# A fitted model's guesses for known or invented materials (not calculations)

Formula & Space group & Functional & Remark & Largest spin moment within a sphere [μB] \\
\hline
FeMgV(PO$_4$)$_2$ & P-1, No. 2 & ML-r²SCAN+U & - & 3.46 \\
TaWCo6 & P-6m2 & ML-r2SCAN & - & 1.20 \\
tin manganese fluoride (SnMnF$_4$) & P2$_1$/c, No. 14 & ML-r2SCAN & - & 4.22 \\
Tc$_{2}$MnCaO$_{6}$ & P4$_{2}$/nmc & ML-r2SCAN & - & 4.03 \\
Sc$_3$Mn$_8$Nb$_3$Si$_3$Ru & P-62m, No. 189 & ML-r2SCAN & - & 3.30 \\
Ti2Co3NiIr6 & P-6m2 & ML-r2SCAN & - & 1.92 \\
hafnium zirconium iron silicide (Hf$_3$Zr$_6$FeSi$_4$) & Cm, No. 8 & ML-r2SCAN & - & 1.94 \\
Gd$_2$CuO$_4$ (gadolinium copper oxide) & I4/mmm, No. 139 & ML-r2SCAN & - & 6.92 \\
niobium iron titanium oxide (Nb$_4$FeTi$_3$O$_{12}$) & P2/m, No. 10 & ML-r²SCAN+U & - & 3.37 \\
intermetallic Sn$_2$Pd$_3$Fe & R-3m, No. 166 & ML-r2SCAN & - & 3.10 \\
intermetallic V$_2$Ru$_2$Pt & P4/mbm, No. 127 & ML-r2SCAN & - & 0.55 \\
potassium terbium molybdenum oxide (KTbMo$_2$O$_8$) & C2/m, No. 12 & ML-r2SCAN & 4f moments left out & 0.76 \\